formula	method	shortest distance across [Å]
film of tetragonal SmSF (001) on trigonal HfSe2 (0001)	ML-r2SCAN+rVV10	3.53
film of cubic Mg2Si (110) on cubic Ni (110)	ML-r2SCAN+rVV10	2.29
film of orthorhombic BaSiN2 (010) on cubic SrCl2 (110)	ML-r2SCAN+rVV10	2.71
film of hexagonal Li3As (10-10) on monoclinic HfS3 (001)	ML-r2SCAN+rVV10	2.44
film of orthorhombic PtO2 (110) on cubic K3OI (100)	ML-r2SCAN+rVV10	1.99
Fm-3m Ni(111) on Pnma TlAgTe(101)	ML-r2SCAN+rVV10	2.53
Pm-3m BaZrO3(100) on P-4m2 AlInAs2(001) [zincblende (100)]	ML-r2SCAN+rVV10	2.15
film of trigonal MgCl2 (0001) on orthorhombic BaTiO3 (100)	ML-r2SCAN+rVV10	3.03
film of monoclinic TaAs2 (10-1) on hexagonal SrCuAs (10-10), fit 3	ML-r2SCAN+rVV10	2.33
film of cubic Mg3NF3 (100) on cubic MgAl2O4 (111)	ML-r2SCAN+rVV10	1.81
film of hexagonal ZrTe (10-10) on tetragonal AgAuF4 (100)	ML-r2SCAN+rVV10	2.30
film of trigonal SnSe2 (0001) on tetragonal TlInSe2 (100)	ML-r2SCAN+rVV10	3.53
film of cubic Nb3Al2C (110) on cubic C (100), fit 3	ML-r2SCAN+rVV10	1.87
film of hexagonal Nb3Se4 (10-10) on hexagonal GaN (10-10)	ML-r2SCAN+rVV10	2.13
Fm-3m YB12(100) on I-4 Cu2ZnSnS4(100)	ML-r2SCAN+rVV10	1.88
film of hexagonal WB2 (0001) on tetragonal Ga2AsP (100) [zincblende (110)]	ML-r2SCAN+rVV10	2.41